| crystal | method | remark | conduction band offset of the second layer with respect to the first layer [eV] |
|---|---|---|---|
| CdS0.4375Se0.5625/InAs0.125P0.875 on InAs(110) | ML-HSE06+SOC | this method failed a lab check | -0.04 |
| MgSe0.125Te0.875/CdSe0.125Te0.875 on GaSb(110) | ML-HSE06+SOC | this method failed a lab check | -0.92 |
| GaAs0.8125Sb0.1875/AlAs0.875P0.125 on In0.0625Ga0.9375As(001) | ML-HSE06+SOC | this method failed a lab check | 0.06 |
| interface of AlSb with In0.625Al0.375As on a (001) In0.375Al0.625As substrate | ML-HSE06+SOC | this method failed a lab check | -0.43 |
| interface of InAs0.3125P0.6875 with Al0.25Ga0.75As0.0625Sb0.9375 on a (001) InP substrate | ML-HSE06+SOC | this method failed a lab check | 0.77 |
| MgS0.8125Te0.1875/Ge on GaP(001) | ML-HSE06+SOC | this method failed a lab check | -0.17 |
| In0.1875Al0.8125As0.8125Sb0.1875/In0.4375Al0.375Ga0.1875As on GaSb(001) | ML-HSE06+SOC | this method failed a lab check | -0.50 |
| interface of CdS with In0.125Al0.75Ga0.125Sb on a (001) In0.625Ga0.375Sb substrate | ML-HSE06+SOC | this method failed a lab check | 1.12 |
| interface of Hg0.3125Mg0.6875S with In0.25Al0.75As on a (110) GaAs substrate | ML-HSE06+SOC | this method failed a lab check | 0.56 |
| interface of Al0.25Ga0.75As with InAs on a (001) In0.1875Al0.8125P substrate | ML-HSE06+SOC | this method failed a lab check | -0.85 |
| ZnS/ZnS0.6875Se0.3125 on GaAs0.875Sb0.125(001) | ML-HSE06+SOC | this method failed a lab check | -0.01 |
| Si0.8125Ge0.1875/Sn0.1875Ge0.8125 on Si(001) | ML-HSE06+SOC | this method failed a lab check | 0.20 |
| In0.125Ga0.875As/AlAs0.5P0.4375Sb0.0625 on GaAs(110) | ML-HSE06+SOC | this method failed a lab check | 0.08 |
| GaAs/In0.1875Ga0.8125P on Ge(110) | ML-HSE06+SOC | this method failed a lab check | 0.21 |
| interface of Al0.8125Ga0.1875As0.875Sb0.125 with AlAs0.5Sb0.5 on a (110) GaAs substrate | ML-HSE06+SOC | this method failed a lab check | -0.19 |
| interface of In0.125Al0.875As0.25Sb0.75 with Al0.6875Ga0.3125Sb on a (001) In0.3125Ga0.6875Sb substrate | ML-HSE06+SOC | this method failed a lab check | 0.12 |
| interface of In0.625Al0.375As with Al0.125Ga0.875Sb on a (110) In0.1875Ga0.8125As substrate | ML-HSE06+SOC | this method failed a lab check | 0.15 |
| interface of In0.25Ga0.75As0.4375P0.5625 with In0.0625Al0.9375As on a (001) InP substrate | ML-HSE06+SOC | this method failed a lab check | 0.32 |
| interface of In0.5Ga0.5As with Al0.5625Ga0.4375P0.8125Sb0.1875 on a (001) GaAs substrate | ML-HSE06+SOC | this method failed a lab check | 0.37 |
| GaAs0.1875P0.8125/In0.25Al0.75P0.8125Sb0.1875 on GaAs(110) | ML-HSE06+SOC | this method failed a lab check | -0.17 |
| interface of Ge with Si0.78125Ge0.125Sn0.09375 on a (001) Si0.25Ge0.75 substrate | ML-HSE06+SOC | this method failed a lab check | -0.41 |
| GaAs0.75P0.25/In0.125Al0.875P on Ge(110) | ML-HSE06+SOC | this method failed a lab check | -0.16 |
| In0.125Al0.4375Ga0.4375As/MgS0.875Te0.125 on InP(001) | ML-HSE06+SOC | this method failed a lab check | 0.48 |
| interface of In0.625Al0.375P with In0.5Al0.5As0.9375Sb0.0625 on a (001) GaAs substrate | ML-HSE06+SOC | this method failed a lab check | -0.23 |